Estimated by a model fitted to DFT

Compound  Method  Remark  Ideal work of separation (W_sep) [J m⁻²]
Li₃PO₄(010) (lithiophosphate type)/Li(110) interface  estimated r2SCAN+rVV10  this method failed a lab check: a work of adhesion's change between two substrates  0.67
Ir(001) on HfN(110) (rock salt structure)  estimated r2SCAN+rVV10  this method has passed no lab check, and failed one on pairs that react  5.27